- BAsO₄ [I-4], (100) surface, from the bulk band edges: ML-HSE ionization potential 11.50 eV
- Ni₃Sn₄ contact on AlGaN₂ (10-10): ML-r2SCAN with HSE06 band edges (remark: this method failed a lab check) electron injection barrier 2.05 eV
- amorphous N₅₄Si₃₁C₁₂H₃ (2.424 g/cm3): ML-r2SCAN+rVV10 (remark: a learned potential made the glass) formation energy -0.82 eV atom⁻¹
- Fm-3m NaI(100) on I-42d CuInSe2(110): ML-r2SCAN+rVV10 (remark: this method failed a lab check) work of separation W_sep 0.27 J m-2
- BiLuO₃–PbGe₀.₅Hf₀.₅O₃ heterointerface, pseudomorphic on KTaO₃(001): an ML model of a dielectric-dependent hybrid+SOC (remark: this method failed a lab check) barrier height for holes going from BiLuO₃ to PbHf₀.₅Ge₀.₅O₃ 0.45 eV
- Y₂Sc₂Fe₈H₂Rh [F-43m]: ML-r²SCAN B_0 112 GPa
- Ru (10-11)/monolayer GeS junction: ML-r2SCAN+rVV10 unrelaxed separation energy per unit area 3.54 J m-2
- Al (111) on orthorhombic perovskite-type LaScO₃ (001): ML-r2SCAN+rVV10 with HSE06 band edges electron injection barrier 1.71 eV
- amorphous Se₇₀As₃₀: ML-r2SCAN+D3 (remark: a learned potential made the glass) formation energy 0.01 eV atom⁻¹
- Zr [P63/mmc], dilute Si solute: ML-r²SCAN heat of solution ΔH_sol from the pure element -0.98 eV
- tetragonal Ba₂ZnN₂ (001) grown on rhombohedral KNdTe₂ (10-14): ML-r2SCAN+rVV10 with HSE06 band edges (remark: 4f levels left out) barrier height for holes going from Ba₂ZnN₂ to KNdTe₂ 0.23 eV
- amorphous Si₂₂C₅₄N₁₄O₁₀ (at.%, 2.444 g/cm3): ML-r2SCAN+rVV10 (remark: a learned potential made the glass) Young's modulus 188 GPa